RbI3 (Pnma), interstitial N, in the growth that favours it most by ML-r2SCAN+rVV10 with HSE06 band edges (remark: further charges may be stable) → formation energy for EF in the middle of the band gap 3.64 eV
RbLiMgS2 (I-4m2), V_S, defect formation energy minimized over growth conditions by ML-r2SCAN+rVV10 with HSE06 band edges (remark: further charges may be stable) → formation energy for EF in the middle of the band gap 0.81 eV